README: all listed values are machine-learned estimates of what the stated method would give and should not be cited as calculations or measurements. Some random noise has been added.

What does ML-estimated r2SCAN give for the separation energy per unit area (after relaxation, impurity kept on the side that minimizes the energy) of the Mo(110)/La2SiO5(-101) (X1 oxyorthosilicate structure) junction incorporating H at a dose of 9.0e14 cm^-2 (remark: not checked against measurements)? 0.5 J/m2.
In this work, the pair stabilization energy (energy saved by combining two neutral defects into a neutral complex) for a complex of substitutional H on the O site and substitutional Sn on the In site at nearest-neighbour separation in In2O3 (Ia-3) at the ML-estimated HSE06 level is 0.6 eV.
Note on a pair of adjacent defects in monolayer MoSe2 comprising an adsorbed Ru atom and the As-on-Mo substitution: pair dissociation energy (energy needed to split the neutral pair into isolated neutral defects) with ML-estimated HSE06 is 3.4 eV.
If you need the segregation energy (negative when the best interface site is more stable than a site inside the semiconductor) for a single N interstitial at the interface that Si(001) forms with Y2In (remark: an idealized interface), ML-estimated r2SCAN gives -3.1 eV.
For the Ti-on-Sc substitution with Ga occupying one Sc site as its nearest neighbour in bixbyite Sc2O3, we find the ML-estimated HSE06 association energy (energy released on pairing, with all species neutral) to be 1.10 eV.
We consider CeO2 (Fm-3m) with Na at an interstitial site sitting right next to one Cd atom in place of a host Ce atom, for which the ML-estimated HSE06 binding energy (energy released when two neutral defects form a neutral pair) is 3.6 eV.
Our ML-estimated HSE06 estimate of the complex binding energy (sum of the two neutral formation energies minus that of the neutral pair) for Mg occupying one Ge site in the first coordination shell of interstitial vanadium in Ge is about 1.8 eV.
ML-estimated r2SCAN predicts the interfacial segregation energy (energy at the preferred interface site, taking the semiconductor interior as zero) for an interstitial C atom at an interface site in the Bi (arsenic type)/Ge(001) stack (remark: an idealized interface) to be -1.8 eV.
If you need the binding energy (separated minus paired, all defects neutral) for the nearest-neighbour configuration of S at an interstitial site and an extra Fe atom between lattice sites in Si, ML-estimated HSE06 gives 1.24 eV.
We consider an extra H atom between lattice sites located at the Si(110)/Sc3In boundary (remark: an idealized interface), for which the ML-estimated r2SCAN energy of segregation (dopant at the optimal interface site minus dopant in the semiconductor) is -1.51 eV.
The ML-estimated r2SCAN+rVV10 interfacial work of separation (both surfaces relaxed, impurity retained by the one that binds it more strongly) for Ir(111)/rock salt-type KCl(001) with Cl at 3/4 monolayer coverage between film and substrate (remark: this method failed a lab check: a work of adhesion's change between two substrates) is 0.46 J/m².
Using ML-estimated r2SCAN, we find that the interface segregation energy for substitutional Te located at the Si(001)/HfMo2 (relaxed from COD 1522747) boundary (remark: an idealized interface) is -2.6 eV.
This section concerns the defect in germanium made by adding one Li atom in an interstitial position to a single SeV defect, whose trapping energy (energy released when the neutral cluster binds one more neutral interstitial) in ML-estimated HSE06 is 2.0 eV.
